Ca<sub>3</sub>O<sub>6</sub>PtZn (No. 167) was studied in ML-DFT-r2SCAN, where its hole effective mass m<sub>h</sub>* equals 2.39 m_0.

Within ML-r2SCAN+U, the BiO<sub>5</sub>V<sub>2</sub> (100) surface (No. 14) is found to have an ionization potential (IP) of 4.12 eV.

melt-quenched amorphous As<sub>12</sub>Sb<sub>30</sub>Se<sub>20</sub>S<sub>38</sub> (at.%) was studied in ML-r2SCAN+D3 (remark: a learned potential made the glass), where its predicted electronic gap not counting tail states equals 1.68 eV.

melt-quenched amorphous (Y<sub>2</sub>O<sub>3</sub>)<sub>0.315</sub>(SiO<sub>2</sub>)<sub>0.462</sub>(Ta<sub>2</sub>O<sub>5</sub>)<sub>0.223</sub> was studied in ML-DFT-HSE06 (remark: a learned potential made the glass), where its predicted gap with tail states equals 5.15 eV.

Ga<sub>3</sub>Ge<sub>3</sub>NbRbTe<sub>11</sub> (No. 2) was studied in ML-r2SCAN and r2SCAN+rVV10, where its total (electronic + ionic) dielectric constant equals 13.6.

Within ML-DFT-r2SCAN, CaHf on amorphous Al2O3 (remark: a learned potential made the glass; this method failed a lab check) is found to have a metal gate effective work function of 3.28 eV.

YRh2 on Si(001), with segregated In was studied in ML-r2SCAN with HSE06 band edges (remark: this method failed a lab check), where its n-type SBH equals 0.49 eV.

Cr(110) on V2O5(001) (shcherbinaite structure) was studied in ML-r2SCAN+rVV10 (remark: this method failed a lab check), where its interfacial work of separation equals 2.62 J/m2.

TiCoC (P42/mmc) was studied in ML-DFT-PBEsol, where its formation energy per atom equals -0.48 eV atom⁻¹.

Within ML-DFT-HSE06, an Er-for-Pd substitution in MgPdPt$_{2}$O$_{6}$ (Cmmm, no. 65) (remark: further charges may be stable; 4f levels left out) is found to have a trap level E<sub>t</sub> − E<sub>v</sub> (0/+) of 1.75 eV.

Within an ML model of a dielectric-dependent hybrid with spin–orbit coupling, a BaHf<sub>0.5</sub>Ti<sub>0.5</sub>O<sub>3</sub>/strontium stannate heterostructure on a (001) BaHf<sub>0.5</sub>Ti<sub>0.5</sub>O<sub>3</sub> substrate (remark: this method failed a lab check) is found to have a conduction band offset ΔE<sub>c</sub> (positive if lower in BaHf<sub>0.5</sub>Ti<sub>0.5</sub>O<sub>3</sub>) of -0.67 eV.

melt-quenched amorphous Ta<sub>2</sub>O<sub>5</sub>–BaO–SiO<sub>2</sub> (75.4 mol% Ta<sub>2</sub>O<sub>5</sub>, 12.3 mol% BaO, 12.3 mol% SiO<sub>2</sub>) was studied in ML-DFT-r2SCAN (remark: a learned potential made the glass), where its dielectric constant κ (static) equals 17.2.

CuNb<sub>2</sub>Se<sub>6</sub> (No. 123) was studied in ML-r2SCAN+rVV10, where its predicted band gap equals 0.00 eV.

2L-P<sub>2</sub>Te<sub>3</sub> was studied in ML-r2SCAN+rVV10 (remark: this method failed a lab check), where its work of adhesion equals 0.329 J/m2.

Within an ML model of a dielectric-dependent hybrid with spin–orbit coupling, NaTaO3/YSc0.25In0.75O3 on Sr0.5Ca0.5TiO3(001) (remark: this method failed a lab check) is found to have a valence band offset ΔE<sub>v</sub> (positive if lower in YSc<sub>0.25</sub>In<sub>0.75</sub>O<sub>3</sub>) of -0.51 eV.

the Ni<sub>2</sub>O<sub>5</sub>Si (001) surface (No. 12) was studied in ML-DFT-r2SCAN, where its E<sub>surf</sub> equals 0.64 J/m2.